Estimates for ideal, clean interfaces

Fm-3m Rh(111) on Fm-3m Rb2TeCl6(111) | ML-predicted r2SCAN+rVV10 (remark: this method failed a lab check: work of separation) | work per unit area to separate the interface into two free surfaces: 0.59 J/m^2
CsCl-type TiRe(111) deposited on cubic cesium tellurium chloride (111) | ML-predicted r2SCAN+rVV10 (remark: this method failed a lab check: work of separation) | work per unit area to separate the interface into two free surfaces: 1.34 J/m^2
Cmcm CaTi2O4(001) on Pnnm RuSb2(101) | ML-predicted r2SCAN+rVV10 (remark: this method failed a lab check: work of separation) | work per unit area to separate the interface into two free surfaces: 1.68 J/m^2
face-centered cubic aluminum(110) deposited on hexagonal lithium arsenide (10-10) | ML-predicted r2SCAN+rVV10 (remark: this method failed a lab check: work of separation) | work per unit area to separate the interface into two free surfaces: 0.84 J/m^2
NaCl-type lithium iodide (100) deposited on cubic barium stannate (110) | ML-predicted r2SCAN+rVV10 | work per unit area to separate the interface into two free surfaces: 0.86 J/m^2
3C-Ag(110) deposited on rhombohedral aluminum fluoride (10-14) | ML-predicted r2SCAN+rVV10 (remark: this method failed a lab check: work of separation) | work per unit area to separate the interface into two free surfaces: 0.38 J/m^2
cubic yttrium dodecaboride (111) deposited on body-centered cubic niobium(110) | ML-predicted r2SCAN+rVV10 | work per unit area to separate the interface into two free surfaces: 6.95 J/m^2
cubic scandium monosulfide (100) deposited on cubic YZn(111) | ML-predicted r2SCAN+rVV10 | work per unit area to separate the interface into two free surfaces: 1.23 J/m^2
Pm-3m ZrRh3(111) on Fm-3m Al(111) | ML-predicted r2SCAN+rVV10 | work per unit area to separate the interface into two free surfaces: 4.84 J/m^2
cubic copper tantalum sulfide (110) deposited on tetragonal AlInP2(001) [zincblende (100)] | ML-predicted r2SCAN+rVV10 | work per unit area to separate the interface into two free surfaces: 0.85 J/m^2
hexagonal NbAu2(10-10) deposited on tetragonal cesium azide (110) | ML-predicted r2SCAN+rVV10 (remark: this method failed a lab check: work of separation) | work per unit area to separate the interface into two free surfaces: 0.37 J/m^2
P63/mmc TaS2(0001) on P63/mmc SrAgP(0001) | ML-predicted r2SCAN+rVV10 (remark: this method failed a lab check: work of separation) | work per unit area to separate the interface into two free surfaces: 1.33 J/m^2